Estimates for ideal, clean interfaces

Crystal, Theory, Work of separation [J/m²]
A15 Nb3Au(100) on top of cubic FeNi3(110), surrogate r2SCAN+rVV10, 4.53
I41/amd MoB(001) on Pm-3m RuAl(100), surrogate r2SCAN+rVV10, 6.66